These calculated values have been blurred a little, so none is exact.

The approximate r²SCAN (Ansatz, on a learned potential's structure, grain ang: 15, mesh ang: 32, relaxed ang: 10) number for the segregation energy per defect of a Σ3(111) grain boundary in W (structure 2) with a vacancy at the compressed site is about -4.0 eV.
Q: What is the approximate r²SCAN (VASP, on a learned potential's structure, grain ang: 15, mesh ang: 45, relaxed ang: 9) segregation energy per defect for a Σ11(113) grain boundary in rhodium with hydrogen occupying interstitial position 1? A: about 0.00 eV.
System: a Ru (20-21) GB with O segregated to both interstice 1 and the expanded substitutional site and C to interstice 3; functional: approximate r²SCAN (Ansatz, relaxing); segregation energy per defect: about -1.2 eV.
The value we adopt for the approximate r²SCAN (Ansatz, on a learned potential's structure, mesh ang: 32) segregation energy per defect of the tungsten Σ5(100) twist boundary with interstitial nitrogen at site 2 is about -3.39 eV.
At the approximate r²SCAN (VASP, cutoff ev: 450, mesh ang: 32) level, the segregation energy per defect for the S-doped Co Σ11(113) GB (tight substitutional site) is -0.19 eV.
